These calculated values have been blurred a little, so none is exact.

According to approximate DFT-r2SCAN, the per-defect segregation energy for the Σ19(331) Rh grain boundary (model 2, 3× cell) co-doped with H (interstitial site 2) and O (tight substitutional site) equals about -0.34 eV.
For the Cu Σ11(113) grain boundary with O at interstitial site 1 and C substituted at the loose site, approximate LDA (VASP, on a learned potential's structure) gives the per-defect segregation energy as about -0.71 eV.
Estimated per-defect segregation energy for the Cu Σ3(111) grain boundary with S substituted at the loose site (4× supercell) (approximate DFT-r2SCAN): about -0.15 eV.
Evaluating the per-defect segregation energy for a Σ11(113) grain boundary in Cu with S in hole 1 and O for its tight atom with approximate DFT-r2SCAN gives -0.73 eV.
The predicted per-defect segregation energy for the Ru (101̄5) GB with C_i (site 1) + C_i (site 3) + O_Ru (tight site), using approximate DFT-r2SCAN, is -1.95 eV.
With the approximate DFT-r2SCAN functional, the per-defect segregation energy for Ir Σ7(123) GB + P_i (site 2) + C_i (site 3) works out to about -1.07 eV.
Result for a Σ3(111) grain boundary in Mo with O in hole 1 and S in hole 3 and its roomy atom taken out and S for its tight atom, approximate DFT-r2SCAN level, per-defect segregation energy: about -2.00 eV.
Within the approximate DFT-r2SCAN approximation, the per-defect segregation energy for a Σ9(114) grain boundary in Co (structure 2) with H at interstitial site 1 takes the value 0.10 eV.
System: a Σ7(123) tungsten grain boundary containing an interstitial carbon impurity at site 1; functional: approximate r2SCAN (Ansatz, relaxing); per-defect segregation energy: -2.49 eV.
The value we adopt for the approximate r2SCAN (VASP, on a learned potential's structure, cutoff ev: 450, mesh ang: 32, semicore: True) per-defect segregation energy of W Σ9(114) GB + P_i (site 1) + C_i (site 3) is -2.44 eV.
